Surrogate-model predictions

According to ML-predicted r2SCAN+rVV10, the MgCu2(100) [Fd-3m]/Nb3Ge(110) [Pm-3n] interface has a work of separation of 3.55 J/m².
At the ML-predicted r2SCAN+rVV10 level, the ScSb(100) [Fm-3m]/WSi2(101) [I4/mmm] interface shows a work of separation of 1.51 J/m².
At the ML-predicted r2SCAN+rVV10 level, the VRh3(100) [Pm-3m]/Ba3SiO5(001) [I4/mcm] interface (remark: this method failed a lab check: work of separation) shows a work of separation of 1.59 J/m².
According to ML-predicted r2SCAN+rVV10, the NaNO3(0001) [R-3c]/Pr2O3(0001) [P-3m1] interface has a work of separation of 0.9 J/m².
According to ML-predicted r2SCAN+rVV10, the TiO(201) [C2/m]/Ni(100) [Fm-3m] interface has a work of separation of 3.21 J/m².
At the ML-predicted r2SCAN+rVV10 level, the WB(001) [I4_1/amd]/Mo3Ge(100) [Pm-3n] interface shows a work of separation of 4.06 J/m².
At the ML-predicted r2SCAN+rVV10 level, the Ca(100) [Fm-3m]/Pt2Si3(10-10) [P6_3/mmc] interface shows a work of separation of 2.57 J/m².
According to ML-predicted r2SCAN+rVV10, the NaI(100) [Fm-3m]/CaPtO3(011) [Cmcm] interface has a work of separation of 0.72 J/m².
According to ML-predicted r2SCAN+rVV10, the Cs2Se3(010) [Cmc2_1]/Nd2O2Se(01-11) [P-3m1] interface has a work of separation of 0.38 J/m².
According to ML-predicted r2SCAN+rVV10, the Pd3Sn(111) [Pm-3m]/InF3(0001) [R-3c] interface (remark: this method failed a lab check: work of separation) has a work of separation of 0.75 J/m².
According to ML-predicted r2SCAN+rVV10, R-3m RbSmO2(10-11) on P63mc BeO(10-10) has a work of separation of 0.27 J/m².
According to ML-predicted r2SCAN+rVV10, the NbP(103) [I4_1md]/TaNi2(112) [I4/mmm] interface has a work of separation of 3.94 J/m².
At the ML-predicted r2SCAN+rVV10 level, Pt(001) bonded to fluorite-type BaF2(111) (remark: this method failed a lab check: a work of adhesion's change between two substrates) shows a work of separation of 0.61 J/m².
At the ML-predicted r2SCAN+rVV10 level, the NbSe3(001) [P2_1/m]/GeS(001) [Pnma] interface (remark: this method failed a lab check: work of separation) shows a work of separation of 0.52 J/m².
According to ML-predicted r2SCAN+rVV10, the ZrGeTe4(010) [Cmc2_1]/MoS2(0001) [P6_3/mmc] interface has a work of separation of 0.2 J/m².
According to ML-predicted r2SCAN+rVV10, the Fe3Al(100) [Fm-3m]/WTe2(001) [Pmn2_1] interface has a work of separation of 1.24 J/m².
According to ML-predicted r2SCAN+rVV10, the Hf3AlN(010) [Cmcm]/Ti2GaN(0001) [P6_3/mmc] interface has a work of separation of 3.96 J/m².
At the ML-predicted r2SCAN+rVV10 level, the ZrSi2(021) [Cmcm]/ErMg(110) [Pm-3m] interface shows a work of separation of 2.8 J/m².
At the ML-predicted r2SCAN+rVV10 level, the ZrGe2(001) [Cmcm]/V2C(110) [Pbcn] interface shows a work of separation of 4.05 J/m².
According to ML-predicted r2SCAN+rVV10, Fm-3m Co2MnGa(100) on Pm-3m NbIr3(111) has a work of separation of 5.41 J/m².
According to ML-predicted r2SCAN+rVV10, Pnma BaCeO3(010) on Pnnm CaBr2(010) has a work of separation of 0.61 J/m².
At the ML-predicted r2SCAN+rVV10 level, the CaMoO4(001) [I4_1/a]/La2Sn2O7(100) [Fd-3m] interface shows a work of separation of 0.84 J/m².
According to ML-predicted r2SCAN+rVV10, the MoO2(101) [P4_2/mnm]/Hf3Ge2(110) [P4/mbm] interface has a work of separation of 3.62 J/m².
According to ML-predicted r2SCAN+rVV10, Hf(0001) bonded to Ta-terminated ε-Fe2N-type Ta2N(10−11) (remark: this method has passed no lab check, and failed one on pairs that react) has a work of separation of 4.47 J/m².